Approximate values from a learned model for possibly hypothetical materials (not calculations)

With ML-r²SCAN+D3, we obtain for non-crystalline Te0.47Se0.34Sb0.19 (remark: a learned potential made the glass) an energy of formation per atom of 0.0 eV per atom.
With ML-HSE06 hybrid DFT, we obtain for amorphous Si83Mg17 oxynitride with 38% N (remark: a learned potential made the glass) an estimated energy gap including band tails of 4.4 eV.
Calculations on non-crystalline Si0.52Nb0.32Hf0.16O2.16 with ML-r²SCAN with HSE06's shift (remark: a learned potential made the glass; this method failed a lab check) yield an estimated Tauc bandgap E_g of 4.7 eV.
With ML-r²SCAN+rVV10, we obtain for bilayer AgCr2N2H2S2Cl (remark: this method failed a lab check) an ideal work of separation of 0.40 J m-2.
With ML-r²SCAN+rVV10, we obtain for YHg2Te3Br (space group Pc, monoclinic) an estimated VBM–CBM gap of 1.3 eV.
Calculations on CuGa2 on SiGe(100) with ML-r²SCAN with HSE06 band edges (remark: this method failed a lab check) yield a Φ_Bn of 0.8 eV.
With ML-r2SCAN meta-GGA, we obtain for Ta6Zr4Gd4O29 (space group P2_1, monoclinic) a hole effective mass m_p* of 8 m₀.
Calculations on a-Fe0.66Si0.2P0.14 with ML-r2SCAN meta-GGA (remark: a learned potential made the glass) yield a mass density (ρ) of 6.6 g/cc.